Estimates, from a fitted model

Columns: ML-estimated θ_D [K]; ML-estimated atomic volume [Å³]
Co0.6Fe1.4CrGa | 416 12.08
BaRe2O6 | 340 13.80
MgP2Sr2 | 324 26.8
Ca0.9Sr0.1Pd3P | 236 16.91
CeGe0.75Ni4.25 | 339 14.29
Ga2Ru3S2 | 339 15.58
NaFeSiAs2 | 247 20.0
Bi0.9Hg0.1 | 100 32.0
ZrAs1.4Se0.375S0.125 | 356 19.35
ZrCuSn | 333 18.60
thallium(I) phosphate | 148 19.19
HoAlSn | 290 22.8
LuPt4Au (F-43m) | 237 16.89
Ta2V3.45Si0.55 | 365 14.96
BeAs2 (C2/c, no. 15) | 417 18.87
BaPtAs | 203 25.6